SnYPr [P63/mmc] was studied in ML-r2SCAN, where its shear modulus G equals 32.7 GPa.
Within ML-r2SCAN+rVV10, NiPbS [Pbca] is found to have a shear modulus G of 37.5 GPa.
Within ML-r2SCAN+rVV10, Ti7Si7GePd8Ru [C2] is found to have a shear modulus G of 68 GPa.
K7O2(PO4) [Pna21] was studied in ML-r2SCAN, where its shear modulus G equals 13.4 GPa.
Within ML-r2SCAN, Ti10SiNiAg2Pd [P4/nmm] is found to have a shear modulus G of 62 GPa.
AlY4Se3 [I4/mmm] was studied in ML-r2SCAN+rVV10, where its shear modulus G equals 46.9 GPa.
Hf4Ge4H [R3m] was studied in ML-r2SCAN, where its shear modulus G equals 73 GPa.
Within ML-r2SCAN, Sc2ZrB5 [Cmcm] is found to have a shear modulus G of 185 GPa.